Learned estimates of DFT results for real and hypothetical materials (not first-principles results):

When NH4VO2(HPO4) (space group Pca21) is calculated with ML-DFT-r2SCAN, the electronic permittivity by r2SCAN is 3.09.
We ran ML-DFT-r2SCAN on an isolated Sb solute atom in hexagonal Hf (space group P6/mmm) and found that its heat of solution from its element is -0.82 eV.
We ran ML-DFT-HSE06 on kieserite-type CoSO$_{4}$·H$_{2}$O and found that its estimated band gap is 4.91 eV.
When the (111) monoclinic HgGeSiO$_{5}$ surface (space group C2/c) is calculated with ML-DFT-r2SCAN, the surface energy is 0.90 J/m2.